Rough figures, taken from calculations and perturbed at random

Formula & Symmetry & Case & Method & Result \\
\hline
sinoite (Si2N2O) & - & interstitial H next to N substituting for O & approximate HSE06 & defect-pair binding energy for N_O(-1) + H_i(+1) → N_O–H_i(0) 2.56 eV \\
4H-silicon carbide & No. 186 & complex of As replacing Si and vanadium replacing Si & approximate HSE06 & transition level above valence band (+1/0) 2.02 eV \\